These calculated values have been blurred a little, so none is exact.

The entry for Mnᵢ migration in zincblende zinc selenide (+2 charge state, unpaired electrons: 5) records the approximate DFT-HSE06 migration barrier (in all three dimensions) as about 0.73 eV.
The entry for oxygen-vacancy-assisted migration of oxygen-site nitrogen in zircon-type ZrSiO₄ (+1 charge state) (remark: In r2SCAN a form with the empty site further from the guest, or the host further rearranged, lies up to 0.5 eV below the lowest compact form; The r2SCAN search in 96 sites also met a path whose top is at only about 1.8 eV) records the approximate DFT-r2SCAN migration barrier (along [1 0 0]) as about 1.94 eV.
Approximate DFT-r2SCAN migration barrier (within the (0 0 1) plane) for carbon-vacancy-assisted migration of carbon-site nitrogen in 4H-silicon carbide (-1 charge state): about 3.8 eV.
As for oxygen-vacancy-assisted migration of oxygen-site carbon in monoclinic zirconia (neutral), the migration barrier (along [0 1 0]) with approximate DFT-HSE06 comes out at about 2.7 eV.
With the approximate DFT-r2SCAN functional, the migration barrier (in all three dimensions) for Sᵢ migration in 3C-silicon carbide (+2 charge state) works out to 2.21 eV.
Based on approximate DFT-HSE06, the migration barrier (along [0 0 1]) for Pdᵢ migration in α-quartz silica (neutral) is estimated at about 0.1 eV.
Evaluating the migration barrier (within the (1 1 0) plane) for germanium-vacancy-assisted migration of germanium-site yttrium in rutile germanium dioxide (-5 charge state) (remark: The guest and the vacancy have formal charges of one sign, so they may repel, and be kept together only by the definition) with approximate DFT-HSE06 gives about 2.23 eV.
The approximate DFT-HSE06 prediction for the migration barrier (in all three dimensions) of Alᵢ migration in zincblende gallium arsenide (+1 charge state) is about 1.8 eV.
With exchange and correlation described by approximate DFT-r2SCAN, the migration barrier (along [0 1 0]) for Wᵢ migration in β-gallium oxide (+6 charge state) (remark: r2SCAN's barrier changed by +0.30 eV from the smaller supercell to the larger, so it may not be converged in the cell's size; The r2SCAN search in 90 sites also met a path whose top is at only about 1.7 eV) is 1.86 eV.
The table lists the approximate DFT-HSE06 migration barrier (in all three dimensions) for Cl migration by the interstitial mechanism in C (Fd-3m, diamond-cubic, charge +1) as 0.8 eV.
